Surrogate-model predictions

Compound; Functional; Remark; Work of separation [J m-2]
monoclinic BiVO₄(010) deposited on MnS(100); ML-r²SCAN+rVV10; -; 1.1
I4/mmm Ca4As2O(001) on R-3m YOF(0001); ML-r²SCAN+rVV10; -; 0.5
VTc(110) deposited on MnPS₃(001); ML-r²SCAN+rVV10; this method failed a lab check: work of separation; 2.1
NiSi(111) deposited on Sn(101); ML-r²SCAN+rVV10; -; 2.2
Fm-3m LaS(100) on Cmcm KCuO2(010); ML-r²SCAN+rVV10; this method failed a lab check: work of separation; 2.7
orthorhombic SrZrO₃(010) deposited on Rb₂O(111); ML-r²SCAN+rVV10; -; 1.3
P-3m1 PtTe2(0001) on Fm-3m Ag(111); ML-r²SCAN+rVV10; -; 1.1
CaMg₂N₂(0001) deposited on CdSnAs₂(101); ML-r²SCAN+rVV10; -; 0.7